Estimates, from a fitted model

# ML-estimated forbidden gap [electron-volts]; ML-estimated bulk modulus [gigapascals]; ML-estimated ε_∞; ML-estimated atomic volume [Å³/atom]; ML-estimated Debye temperature [K]
Ni0.9Ti0.1O (Fm-3m, #225) = 3.4 190 5.1 9.47 592
KCl0.9Br0.1 = 8.0 18 2.2 31.7 222
Li0.9Na0.1MgAs = 1.4 45 6.9 20.3 406
SbReS = 0.9 100 15 19.23 289
Ga0.94Cu0.06Sb = 0.75 54 15 27.9 260
BiAg0.99Cu0.01ZrS4 = 1.3 57 10 23.0 208
Sn1.7Ge0.3Sb2Te5 = 0.44 35 41 31.6 168
Rb2SnI0.6Cl5.4 = 3.1 13 2.9 30.8 145